Estimated by a model fitted to DFT

Within ML-estimated HSE06, the nearest-neighbour configuration of Ca occupying one Hf site and one Cu atom in place of a host Hf atom in monoclinic HfO2 (space group P21/c) (remark: shallow levels aren't counted) is found to have a -4/-5 charge-state transition energy above the VBM of 3.75 eV.

Within ML-predicted HSE06, P substituting for La and S occupying one O site side by side in A-type La2O3 (remark: shallow levels aren't counted) is found to have a transition level above valence band (+4/+2) of 1.82 eV.

The +1 state of the interstitial Zn atom in SiC (4H) was studied in estimated r2SCAN, where its migration energy equals 1.13 eV.

Ba on the Ge sublattice paired with a single P atom replacing Ge at nearest-neighbour distance in rutile GeO2 was studied in estimated HSE06, where its binding energy (positive if they attract) (Ba_Ge(+1) + P_Ge(+1) → Ba_Ge–P_Ge(+2)) equals 0.74 eV.